Surrogate-model predictions

Within estimated r2SCAN+rVV10, Fm-3m Au(100) on I-42d CdSnP2(110) (remark: this method failed a lab check: work of separation) is found to have a work of separation (WoS) of 1.58 J/m².

R-3m Cs2O(0001) on F-43m InP(111)B was studied in estimated r2SCAN+rVV10, where its work of separation (WoS) equals 0.82 J/m².

NbSb2(001) [C2/m] on LiCl(100) [Fm-3m] was studied in estimated r2SCAN+rVV10 (remark: this method failed a lab check: work of separation), where its work of separation (WoS) equals 0.69 J/m².

ZrH2(101) [I4/mmm] on NbN(10-10) [P-6m2] was studied in estimated r2SCAN+rVV10, where its work of separation (WoS) equals 2.88 J/m².

CeO2(110) [Fm-3m] on RbCaF3(110) [Pm-3m] was studied in estimated r2SCAN+rVV10, where its work of separation (WoS) equals 0.87 J/m².

LaNi2(100) [Fd-3m] on LaGa2(0001) [P6/mmm] was studied in estimated r2SCAN+rVV10, where its work of separation (WoS) equals 2.74 J/m².

I4/mmm HfH2(112) on P63/mmc Hf(10-11) was studied in estimated r2SCAN+rVV10, where its work of separation (WoS) equals 2.95 J/m².

Within estimated r2SCAN+rVV10, P6/mmm ThNi2(10-10) on P63/mmc Re(0001) is found to have a work of separation (WoS) of 4.21 J/m².

CsPbF3(110) [Pm-3m] on BaB2Se6(001) [Cmce] was studied in estimated r2SCAN+rVV10, where its work of separation (WoS) equals 0.3 J/m².

SnS(100) [Pnma] on ScNiBi(110) [F-43m] was studied in estimated r2SCAN+rVV10, where its work of separation (WoS) equals 0.97 J/m².

Within estimated r2SCAN+rVV10, Zr(0001) [P63/mmc] on AlInP2(001) [P-4m2] [zincblende (100)] (remark: this method failed a lab check: work of separation) is found to have a work of separation (WoS) of 2.57 J/m².

P4/mmm TiAl(110) on Fd-3m Ge(110) was studied in estimated r2SCAN+rVV10 (remark: this method failed a lab check: work of separation), where its work of separation (WoS) equals 2.5 J/m².

P3112 V6C5(0001) on P6/mmm AlB2(0001) was studied in estimated r2SCAN+rVV10, where its work of separation (WoS) equals 4.62 J/m².

LaCu2(0001) [P6/mmm] on CuAl2(101) [I4/mcm] was studied in estimated r2SCAN+rVV10, where its work of separation (WoS) equals 2.88 J/m².

Ni2Si(100) [Pnma] on Cu6Sn5(001) [C2/c] was studied in estimated r2SCAN+rVV10, where its work of separation (WoS) equals 2.92 J/m².

Within estimated r2SCAN+rVV10, Im-3m Mo(111) on P63/mcm Hf5Ge3(10-11) is found to have a work of separation (WoS) of 4.1 J/m².

Within estimated r2SCAN+rVV10, Na2Se(111) [Fm-3m] on Li2CeP2(0001) [P-3m1] is found to have a work of separation (WoS) of 0.42 J/m².

Within estimated r2SCAN+rVV10, TbHg(110) [Pm-3m] on InTaO4(010) [P2/c] (remark: this method failed a lab check: work of separation) is found to have a work of separation (WoS) of 2.36 J/m².

Within estimated r2SCAN+rVV10, Ag2O3(010) [Fdd2] on ZnTiO3(10-14) [R-3] is found to have a work of separation (WoS) of 1.42 J/m².

Within estimated r2SCAN+rVV10, TaIr3(100) [Pm-3m] on Nb6C5(021) [C2/m] is found to have a work of separation (WoS) of 4.01 J/m².

Within estimated r2SCAN+rVV10, Sr(10-11) [P63/mmc] on NbC(100) [Fm-3m] is found to have a work of separation (WoS) of 1.45 J/m².

Within estimated r2SCAN+rVV10, Imm2 Cu2GeTe3(010) on Fd-3m Bi2Ru2O7(110) is found to have a work of separation (WoS) of 0.81 J/m².

Mo5Si3(110) [I4/mcm] on YbPd(110) [Pm-3m] was studied in estimated r2SCAN+rVV10, where its work of separation (WoS) equals 2.77 J/m².

Ir2Si(100) [Pnma] on CaHCl(001) [P4/nmm] was studied in estimated r2SCAN+rVV10 (remark: this method failed a lab check: work of separation), where its work of separation (WoS) equals 0.6 J/m².